Neural-network predictions (not calculations)

[ML-DFT-r2SCAN] Zr3SiN in #63, V_N^×, μ_N at the N-rich limit: energy of formation = 4.5 eV
[ML-r²SCAN+rVV10] FeZnLaCaO6 in #7, V_O^×, μ_O at the O-rich limit: energy of formation = 2.1 eV
[ML-r²SCAN+rVV10] LaFrS2 in #166, V_S^×, μ_S at the S-rich limit: energy of formation = 5.1 eV
[ML-DFT-r2SCAN] BeGa5Ti4 in #83, V_Ga^×, μ_Ga at the Ga-rich limit: energy of formation = 2.0 eV
[ML-DFT-r2SCAN] Ti3PbO7 in #5, V_Ti^×, μ_Ti at the Ti-rich limit: energy of formation = 12.2 eV
[ML-DFT-r2SCAN] In3Ru6SrSb in #187, V_Ru^×, μ_Ru at the Ru-rich limit: energy of formation = 0.3 eV
[ML-DFT-r2SCAN] In2CuCa in #63, V_Ca^×, μ_Ca at the Ca-rich limit: energy of formation = 2.2 eV
[ML-DFT-r2SCAN] Mg2CaAs2 in #164, V_Mg^×, μ_Mg at the Mg-rich limit: energy of formation = 3.5 eV
[ML-DFT-r2SCAN] yttrium pyrogermanate (Y2Ge2O7) in #11, V_O^×, μ_O at the O-rich limit: energy of formation = 3.5 eV
[ML-r²SCAN+U] NiSrF4 in #36, V_F^×, μ_F at the F-rich limit: energy of formation = 5.5 eV
[ML-DFT-r2SCAN] NiSb2O4 in #135, V_O^×, μ_O at the O-rich limit: energy of formation = 3.7 eV
[ML-DFT-r2SCAN] Fe6Li3HN6 in #166, V_N^×, μ_N at the N-rich limit: energy of formation = 1.2 eV
[ML-r²SCAN+rVV10] ordered Zn0.25Mg0.75Te in #121, V_Te^×, μ_Te at the Te-rich limit: energy of formation = 3.8 eV
[ML-DFT-PBEsol] Ir2Sr3B2Ge3 in #139, V_Ge^×, μ_Ge at the Ge-rich limit: energy of formation = 2.1 eV
[ML-DFT-HSE06] NbNaTeO6 in #74, V_O^×, μ_O at the O-rich limit: energy of formation = 2.1 eV
[ML-DFT-r2SCAN] TlPd6Zr in #12, V_Pd^×, μ_Pd at the Pd-rich limit: energy of formation = 1.2 eV
[ML-DFT-HSE06] MgZrO3 in R-3, neutral O vacancy, O-rich: energy of formation = 6.8 eV
[ML-DFT-r2SCAN] Mn2Pd3Sn in C2/m, neutral Mn vacancy, Mn-rich: energy of formation = 1.1 eV
[ML-DFT-r2SCAN] GeSi5 in #51, V_Si^×, μ_Si at the Si-rich limit: energy of formation = 3.6 eV
[ML-DFT-r2SCAN] Ni4IrSr in #51, V_Ir^×, μ_Ir at the Ir-rich limit: energy of formation = 1.3 eV
[ML-DFT-r2SCAN] Ta3NaRb2O9 in #146, V_O^×, μ_O at the O-rich limit: energy of formation = 6.0 eV
[ML-r²SCAN+rVV10] Tl4SiSe4 in #15, V_Tl^×, μ_Tl at the Tl-rich limit: energy of formation = 1.5 eV
[ML-r²SCAN+rVV10] CrCuBaSe3 in #11, V_Se^×, μ_Se at the Se-rich limit: energy of formation = 2.7 eV
[ML-DFT-r2SCAN] HfY4N5 in #164, V_N^×, μ_N at the N-rich limit: energy of formation = 4.2 eV
[ML-r²SCAN+rVV10] CaLaSiPS6 in R3, neutral Ca vacancy, Ca-rich: energy of formation = 6.5 eV
[ML-DFT-r2SCAN] Ag9Mg5 in #8, V_Ag^×, μ_Ag at the Ag-rich limit: energy of formation = 0.6 eV
[ML-DFT-r2SCAN] Er8Os5Zn3 in Pm-3m, neutral Os vacancy, Os-rich: energy of formation = 0.3 eV
[ML-r²SCAN+rVV10] InAlRa2Ba2Te8 in #11, V_Te^×, μ_Te at the Te-rich limit: energy of formation = 0.7 eV
[ML-r²SCAN+U] copper molybdate (CuMoO4) in #15, V_O^×, μ_O at the O-rich limit: energy of formation = 3.0 eV
[ML-DFT-r2SCAN] triclinic magnesium pyroborate, V_O^×, μ_O at the O-rich limit: energy of formation = 6.4 eV
[ML-DFT-r2SCAN] HfMn2Pt9 in P4/mmm, neutral Mn vacancy, Mn-rich: energy of formation = 2.7 eV
[ML-DFT-r2SCAN] Zn3YCa2 in #123, V_Y^×, μ_Y at the Y-rich limit: energy of formation = 2.1 eV